PtCoO₂(0001) grown on MgIn₂S₄(100)
functional: ML-r2SCAN+rVV10
remark: this method failed a lab check
work of separation per unit area: 3.0 J m-2